# Learned estimates of DFT results for known or invented materials (not first-principles results)

- C9H12Cl2BrN4 (space group P-1): ML-r²SCAN+rVV10 mean electron mass 6.9 electron masses
- Cs₂NiInO₄ (space group Cmc2₁): ML-r²SCAN+U mean electron mass 18.6 electron masses